WSe2 monolayer/Ru(11-20) by ML-r2SCAN+rVV10 → unrelaxed separation energy per unit area 1.42 J/m^2
monolayer HfSe2 on Re(0001) by ML-r2SCAN+rVV10 → unrelaxed separation energy per unit area 1.24 J/m^2
ZrS2 monolayer/Tl(0001) by ML-r2SCAN+rVV10 → unrelaxed separation energy per unit area 0.64 J/m^2
monolayer WSe2 on Ti2CCl2 by ML-r2SCAN+rVV10 → unrelaxed separation energy per unit area 0.29 J/m^2
monolayer ZrSe2 on Cu3Au(111) by ML-r2SCAN+rVV10 → unrelaxed separation energy per unit area 0.89 J/m^2
GaTe monolayer/Ca2N by ML-r2SCAN+rVV10 → unrelaxed separation energy per unit area 1.48 J/m^2
monolayer TiS3 on AuAl2(111) by ML-r2SCAN+rVV10 → unrelaxed separation energy per unit area 1.66 J/m^2
SnSe2 monolayer/ZrSiSe by ML-r2SCAN+rVV10 → unrelaxed separation energy per unit area 0.25 J/m^2
monolayer MoSe2 on RuO2(110) by ML-r2SCAN+rVV10 → unrelaxed separation energy per unit area 0.42 J/m^2
MoS2 monolayer/WSi2(110) by ML-r2SCAN+rVV10 → unrelaxed separation energy per unit area 0.95 J/m^2
monolayer h-BN on Ti3C2Cl2 by ML-r2SCAN+rVV10 → unrelaxed separation energy per unit area 0.26 J/m^2
PdSe2 monolayer/Sb(01-12) by ML-r2SCAN+rVV10 → unrelaxed separation energy per unit area 0.36 J/m^2